Cu2Gd2O5 [Pna21, orthorhombic]; ML-r²SCAN; hole effective mass along the c axis: 10.5 m₀
RbInBiCl6 [C2]; ML-r2SCAN+rVV10; electron effective mass mn* (density of states): 3.6 m₀
Tl2Ti8Ge2As2S7 [P-6m2, hexagonal]; ML-r²SCAN; dielectric loss factor ε″ at 633 nm wavelength: 13.7
TbRbO2 [R-3m, rhombohedral], point defect Rb_i, in the growth limit that most favours this defect; ML-r2SCAN+rVV10 with HSE06 band edges (remark: further charges may be stable); E_f(q = 0, EF = E_VBM): 6.42 eV
AgMg(110)/PdSi(011) stack; ML-r2SCAN+rVV10 (remark: this method failed a lab check); θc: 16 degrees
Sr2GaNbO6 [C2/m]; ML-r²SCAN; vibrational contribution to the free energy at 298 K: 28 meV per atom
Rh2La3Ge4 [C2/m, monoclinic]; ML-r²SCAN; elastic tensor component C11: 131 GPa
Pd5Ni4In9Al4Y12 [P63mc, hexagonal]; ML-r²SCAN; elastic tensor component C33: 134 GPa
Co3MgB [Pm-3m, cubic]; ML-r²SCAN; B/G: 1.72
Mo3ZrS8 [P-6m2, hexagonal]; ML-GW (G0W0@r2SCAN); predicted direct band gap with SOC: 1.34 eV
monoclinic ZnAs2, point defect C_As, in the growth limit that most favours this defect; ML-r2SCAN with HSE06 band edges (remark: further charges may be stable); E_f(q = +2, EF = E_VBM): 3.69 eV
Nb3YLa4O12 [Im-3m, cubic]; ML-r²SCAN; imaginary part of the dielectric constant due to interband transitions at 1.25 eV: 5.35
Co2HfY2 [Immm, orthorhombic]; ML-r²SCAN; DOS at the Fermi level (SOC included): 0.75 per eV per atom
Cr9Y3Si8 [P4/mmm, tetragonal]; ML-r²SCAN; absorption cross section per unit volume of a small sphere in water from 700 to 1350 nm: 4.46 μm²/μm³
SrMnAs2O8 [P63/mmc, hexagonal]; ML-r2SCAN+U; energy separation to the next valence band of the same spin: 0.011 eV
B3O3N [P63/m, hexagonal]; ML-r²SCAN; polaron effective mass m*p (electron): 1.27 m₀
Ba3P2S8 [P21/c, monoclinic], point defect V_S, in the growth limit that most favours this defect; ML-r2SCAN+rVV10 with HSE06 band edges (remark: further charges may be stable); E_f(q = +2, EF = E_VBM): -0.38 eV
Cu4Ni2Y3 [C2/m, monoclinic]; ML-r²SCAN; mean-field ordering temperature: 68 K
CsSe3S3 [C2/c, monoclinic]; ML-r2SCAN+rVV10; TD: 139 K
Pt5Pd5AlNbSc2 [I-4m2, tetragonal]; ML-r²SCAN; elastic tensor component C66: 106.3 GPa
Ag3Ba4Ge [Pmm2, orthorhombic]; ML-r²SCAN; g(EF): 0.623 per eV per atom
FeOBr [Pmmn]; ML-r2SCAN+U+rVV10; largest phonon DOS gap: 17 cm^-1
Mo2SnTiRb4Cl15 [P4/nmm, tetragonal]; ML-r2SCAN+U+rVV10; predicted minimum vertical gap between the valence and conduction bands: 1.21 eV
Ir2Ba5 [P-6, hexagonal]; ML-r²SCAN; TD: 116 K